Estimates, from a fitted model

# ML-estimated energy of formation [eV per atom]; ML-estimated compression modulus [GPa]
Ni₆Br₄O₂ | -0.65 36.1
Ni4P3 [Cmcm] | -0.51 173
InV₇ | -0.05 155
PO₂ | -2.17 25.5
La3TlBr10 | -2.14 25.4
cubic YbNaK₂F₆ [No. 225] | -3.57 43.2
Pb₄Cr₅ | 0.17 54
MnVF₆ | -2.99 15.0
Eu₂C₂O₇ | -2.58 101
Nd2O2B2 | -2.27 136
Sb3NiFeO7 [P63] | -1.47 66
Li7Si2 | -0.25 28.9
tetragonal CsH₂ [No. 85] | -0.28 8.8
Ca4Al6SeO16 | -3.16 86
monoclinic Na₂H₂SO₅ [No. 4] | -1.72 31.4
SnFeAg₂Se₄ | -0.31 48.0
Al₅Er₃ | -0.53 83
Ga₂Ag₄O₅ | -1.09 114
Al₂Ir₃B₂ | -0.60 253
W₅Pd₂ | 0.03 291
NiH₆SO₇ | -1.24 41.4
As₀.₂₉P₀.₇₁ | -0.03 29.3
Rh₃Ag | 0.13 206
HfSn₃ | -0.32 84